Machine-learning estimates, not calculations

## I4/m Ti4O5(001) on Pmn21 AgCd2GaS4(100)
ML-r²SCAN+rVV10 results
remark: this method failed a lab check: work of separation
work of separation per unit area: 1.34 J/m²

## Mo2C(010)/CuGaSe2(101) junction
ML-r²SCAN+rVV10 results
remark: this method failed a lab check: work of separation
work of separation per unit area: 2.48 J/m²

## HfGe2(010)/Y2C3(100) junction
ML-r²SCAN+rVV10 results
work of separation per unit area: 2.49 J/m²

## Lu(10-10)/CoSi2(110) junction
ML-r²SCAN+rVV10 results
work of separation per unit area: 3.68 J/m²

## Im-3m Nb(100) on P-3m1 Co2AlSi2(0001)
ML-r²SCAN+rVV10 results
work of separation per unit area: 4.42 J/m²

## Pm-3m YPd3(100) on Fm-3m Al(100)
ML-r²SCAN+rVV10 results
work of separation per unit area: 4.9 J/m²

## TaMoN(001)/hexagonal NbN(10-12) junction
ML-r²SCAN+rVV10 results
work of separation per unit area: 2.86 J/m²

## LiAlGe(110)/monoclinic HfZrO4(001) [ferroelectric hafnia (100)] junction
ML-r²SCAN+rVV10 results
work of separation per unit area: 1.31 J/m²

## AlB2(10-11)/LaSn3(110) junction
ML-r²SCAN+rVV10 results
work of separation per unit area: 1.45 J/m²

## P63/mmc Dy(0001) on P3121 IrGe4(10-11)
ML-r²SCAN+rVV10 results
work of separation per unit area: 3.08 J/m²

## ZrB2(11-20)/Ag(111) junction
ML-r²SCAN+rVV10 results
work of separation per unit area: 2.37 J/m²

## KNiF3(100)/Ba2ZnO3(001) junction
ML-r²SCAN+rVV10 results
work of separation per unit area: 1.26 J/m²

## Ca(001)/orthorhombic perovskite-type CaZrO3(001) interface
ML-r²SCAN+rVV10 results
remark: this method failed a lab check: a work of adhesion's change between two substrates
interface separation energy: 1.06 J/m²

## Na(110)/ErMg(110) junction
ML-r²SCAN+rVV10 results
work of separation per unit area: 0.88 J/m²

## Ce(111)/rutile-type RuO2(101) interface
ML-r²SCAN+rVV10 results
remark: this method has passed no lab check, and failed one on pairs that react
interface separation energy: 5.29 J/m²

## TaNi2(110)/YbHg(111) junction
ML-r²SCAN+rVV10 results
work of separation per unit area: 2.63 J/m²

## P21/c MoO2(10-1) on C2/m Pt3Si(11-1)
ML-r²SCAN+rVV10 results
work of separation per unit area: 1.99 J/m²

## RuSb2(110)/PbTe(100) junction
ML-r²SCAN+rVV10 results
work of separation per unit area: 0.53 J/m²

## P-6m2 WC(10-10) on Im-3m Li(110)
ML-r²SCAN+rVV10 results
work of separation per unit area: 2.81 J/m²

## CoSn2(100)/Ta2AlC(0001) junction
ML-r²SCAN+rVV10 results
work of separation per unit area: 3.01 J/m²

## I41/amd YPO4(100) on P63/mmc MoSe2(0001)
ML-r²SCAN+rVV10 results
work of separation per unit area: 0.4 J/m²

## P6/mmm YGa2(10-11) on P6/mmm YCo5(10-10)
ML-r²SCAN+rVV10 results
work of separation per unit area: 3.33 J/m²

## Gd2BiO2(101)/PtSb(10-11) junction
ML-r²SCAN+rVV10 results
work of separation per unit area: 1.43 J/m²

## MoSe2(0001)/CaSnF6(01-12) junction
ML-r²SCAN+rVV10 results
work of separation per unit area: 0.15 J/m²

## Pd(111)/LaZn(111) junction
ML-r²SCAN+rVV10 results
work of separation per unit area: 3.79 J/m²

## YRh2(100)/Bi2TeO6(010) junction
ML-r²SCAN+rVV10 results
remark: this method failed a lab check: work of separation
work of separation per unit area: 2.87 J/m²

## VRh3(110)/Cu2ZnSnS4(100) junction
ML-r²SCAN+rVV10 results
remark: this method failed a lab check: work of separation
work of separation per unit area: 2.67 J/m²

## hexagonal La(0001)/In(101) junction
ML-r²SCAN+rVV10 results
work of separation per unit area: 2.07 J/m²

## ScB12(110)/Hf5Te4(100) junction
ML-r²SCAN+rVV10 results
work of separation per unit area: 1.48 J/m²

## I4/mmm TiH2(101) on R-3c TeO3(01-12)
ML-r²SCAN+rVV10 results
remark: this method failed a lab check: work of separation
work of separation per unit area: 5.54 J/m²

## AgAlTe2(101)/MgSb2O6(001) junction
ML-r²SCAN+rVV10 results
work of separation per unit area: 1.62 J/m²

## Pm-3m HoMg(110) on P4/mmm FePt(100)
ML-r²SCAN+rVV10 results
work of separation per unit area: 4.08 J/m²